Neural-network predictions.

compound & space group & functional & least unscreened plasma energy over polarisations [eV] \\
\hline
SnGa4Zn8 & I4/mmm & ML-DFT (r2SCAN) & 6.16 \\
Hf2ScAgSn4 & I4/m & ML-DFT (r2SCAN) & 2.93 \\